## Ca3AuZn3 intermetallic in C2/m
ML-r²SCAN results
formation energy with spin-orbit coupling: -0.42 eV/atom

## Sm3WO6(BO3) in P63
ML-r²SCAN results
largest shear d: 7.9 pC/N

## LaScTe2 in R-3m
ML-r²SCAN results
absorption of a small sphere in water (400 to 700 nm): 19.2 μm²/μm³

## Hf3Mg7In4 intermetallic in P4/mbm
ML-r²SCAN results
elastic constant (C33): 105 GPa

## ScVTe in Pnma
ML-r²SCAN results
cohesive energy with spin-orbit coupling: 4.30 eV/atom

## Pt3Pd4 in R-3m
ML-rev-vdW-DF2 results
states at Fermi level: 1.71 per eV per atom

## BeIr2Te6 in Cm
ML-r2SCAN+rVV10 results
bulk over shear modulus: 1.73

## Cu2ScY3Si6Sb8 in Pm
ML-r²SCAN results
reflectance (550 nm): 54.0 %